Rough figures, taken from calculations and perturbed at random

HfO2 (P21/c), Pd_i diffusion, monoclinic, neutral by approximate HSE06 => migration barrier (within the (1 0 0) plane) 2.4 eV
alpha-Al2O3, N_O–Zr_Al complex by approximate HSE06 => binding energy (positive if they attract) (between neutral defects) 3.99 eV